Neural-network predictions.

We ran an ML model of the study of adsorption in HSE06 (starting from r²SCAN's structures) on tetragonal Mg2Cu6Ag2Ge2Rh (001) (P4/nmm) and found that its adsorption energy E_ads of CO calculated with the HSE06 hybrid functional is -0.30 eV.
When the SnO(001)/AgMg(110) interface is calculated with ML-r²SCAN+rVV10 with HSE06 band edges, the electron injection barrier is -0.36 eV.
When the Br interstitial in orthorhombic Cs2Te3 (Pnma) (in the growth that favours it most) is calculated with ML-r²SCAN+rVV10 with HSE06 band edges (remark: further charges may be stable), the formation energy with the Fermi level at midgap is 1.08 eV.
When Zr5Si3 in contact with β-Ga2O3(100) is calculated with ML-r2SCAN, the interfacial energy per unit area (γ_int) is -2.19 J m-2.
We ran ML-r²SCAN+rVV10 on orthorhombic Ca3InAs3 (100) (Pnma) and found that its ionization potential is 3.47 eV.
When Sn replacing Te in cubic arsenic telluride (P-43m) (in the growth that favours it most) is calculated with ML-r²SCAN+rVV10 with HSE06 band edges (remark: further charges may be stable), the formation energy with the Fermi level at midgap is 1.15 eV.
We ran ML-r2SCAN on IrTl on an a-HfSiO4 substrate (remark: a learned potential made the glass) and found that its unrelaxed work of adhesion is 0.27 J m-2.
We ran ML-r2SCAN on the Rh_Li + Li_Rh antisite pair in cubic HfLiRhSn (F-43m) (charge: 0) and found that its energy cost of swapping two nearby atoms is 2.04 eV.
We ran ML-r²SCAN+U on Cu2MoN6 (P42/mnm) and found that its K_0 is 138 GPa.
We ran ML-r²SCAN+rVV10 on Ti2N(110) grown on NiS(11-20) (remark: this method failed a lab check) and found that its work of interfacial separation is 4.61 J m-2.
When amorphous Si40Y33Sr27 oxynitride with 32% N is calculated with ML-r2SCAN (remark: a learned potential made the glass), the form. energy is -2.69 eV/atom.
We ran ML-HSE06+D3 on tetragonal Na3OsH7 (P4_2/mnm) (remark: without LO-TO splitting) and found that its highest phonon wavenumber at q = 0 (without LO–TO splitting) is 2207 cm^-1.
We ran ML-r2SCAN on trigonal Rb2Ga2Sb2O7 (P-3m1) and found that its effective mass of holes is 6.5 m_0.
When crystalline AlN on an a-ZrO2 substrate, interfacial oxygen 7 nm⁻² is calculated with ML-r2SCAN (remark: a learned potential made the glass; this method failed a lab check), the effective work function (EWF) is 4.14 eV.
When B5H9NO2 (P212121) is calculated with ML-r²SCAN+rVV10, the effective mass of electrons is 4.6 m_0.
When orthorhombic ScIn2NpO8 (Cmmm) is calculated with ML-r2SCAN, the effective mass of holes is 2.03 m_0.
When the corundum-type Al2O3(11−20)/CuPd(110) interface is calculated with ML-r²SCAN+rVV10 with HSE06 band edges, the electron injection barrier is 3.63 eV.
When P63/mmc BN(0001) on F-43m CdSe(100) is calculated with ML-r²SCAN+rVV10 (remark: this method failed a lab check), the work of interfacial separation is 0.32 J m-2.
When amorphous 44.1SiO2–42.9ZrO2–13Al2O3 (mol%) is calculated with ML-r2SCAN (remark: a learned potential made the glass), the static relative permittivity ε_r is 10.2.
We ran ML-r2SCAN on monoclinic Zr3Ti2Be2NbAu (C2/m) and found that its shear modulus is 51 GPa.
We ran ML-r²SCAN+rVV10 on single-layer WSSe (Se side down) in contact with Al(111) and found that its rigid work of separation is 0.38 J m-2.
When the BaxCa1−xHfO3 (x = 0.5)–LaScO3 heterointerface, pseudomorphic on BiAl0.5Lu0.5O3(001) is calculated with an ML model of a dielectric-dependent hybrid + SOC (remark: this method failed a lab check), the VBM of Ba0.5Ca0.5HfO3 relative to LaScO3 is -0.52 eV.
We ran ML-r2SCAN on ZnGa2O4 (Fd-3m) and found that its isotope-pure κ_ph at T = 300 K, averaged over directions (BTE, r2SCAN) is 23.6 W/(m K).
When Sn/In0.625Ga0.375As0.5P0.5 on Ge0.875Sn0.125(001) is calculated with ML-HSE06 + SOC (remark: this method failed a lab check), the VBM of Sn relative to In0.625Ga0.375As0.5P0.5 is 0.65 eV.